Surrogate-model predictions

1. pyrite-type PtAs₂(100)/cubic Xe(100) stack: ML-predicted r²SCAN+rVV10 work of separation (WoS) 0.2 J/m2
2. cubic CoSi(100)/rock-salt LiF(100) stack: ML-predicted r²SCAN+rVV10 (remark: this method failed a lab check: work of separation) work of separation (WoS) 0.4 J/m2